ML estimates

We ran ML-r2SCAN with HSE06 band edges on an O interstitial (Oᵢ) in O9 Sc1 V3 in P2₁/m, monoclinic (in the growth environment that most promotes this defect) (remark: further charges may be stable) and found that its formation energy with Fermi level in mid gap is 2.30 eV. When Cl2 O6 Pb3 Zr2 in P2/c, monoclinic is calculated with ML-r2SCAN+rVV10, the hole mass is 1.33 m_e. When InP₀.₆₈₇₅As₀.₃₁₂₅/In₀.₂₅Al₀.₇₅As₀.₂₅Sb₀.₇₅ grown on InP(110) is calculated with ML-HSE06 + SOC (remark: this method failed a lab check), the hole barrier from the first layer into the second is -0.71 eV. We ran ML-HSE06 on K4Np3Zr4O17 in C2/m and found that its estimated band gap is 1.98 eV.